{"formula": "amorphous Ge42Fe27Te24Nb7 oxide", "xc": "ML-r2SCAN with HSE06's shift", "remark": "a learned potential made the glass; this method failed a lab check", "estimated optical gap E_opt from Tauc extrapolation [eV]": 4.0}
{"formula": "amorphous magnesium silicon oxide (Mg0.83Si0.17O1.17)", "xc": "ML-r2SCAN with HSE06's shift", "remark": "a learned potential made the glass; this method failed a lab check", "estimated optical gap E_opt from Tauc extrapolation [eV]": 4.8}
{"formula": "amorphous silicon phosphorus oxide (Si0.97P0.03O2.015)", "xc": "ML-r2SCAN with HSE06's shift", "remark": "a learned potential made the glass; this method failed a lab check", "estimated optical gap E_opt from Tauc extrapolation [eV]": 8.1}
{"formula": "amorphous Y65Cr21Si14 oxide", "xc": "ML-r2SCAN with HSE06's shift", "remark": "a learned potential made the glass; this method failed a lab check", "estimated optical gap E_opt from Tauc extrapolation [eV]": 4.0}
{"formula": "amorphous Ga11Sn7In7Si75", "xc": "ML-r2SCAN with HSE06's shift", "remark": "a learned potential made the glass; this method failed a lab check", "estimated optical gap E_opt from Tauc extrapolation [eV]": 1.0}
{"formula": "amorphous As7Te64Se29", "xc": "ML-r2SCAN with HSE06's shift", "remark": "a learned potential made the glass; this method failed a lab check", "estimated optical gap E_opt from Tauc extrapolation [eV]": 0.6}
{"formula": "amorphous Ni8Se64Te28", "xc": "ML-r2SCAN with HSE06's shift", "remark": "a learned potential made the glass; this method failed a lab check", "estimated optical gap E_opt from Tauc extrapolation [eV]": 0.9}
{"formula": "amorphous Se-Sb-Bi (21 at.% Sb and 9 at.% Bi, balance Se)", "xc": "ML-r2SCAN with HSE06's shift", "remark": "a learned potential made the glass; this method failed a lab check", "estimated optical gap E_opt from Tauc extrapolation [eV]": 1.2}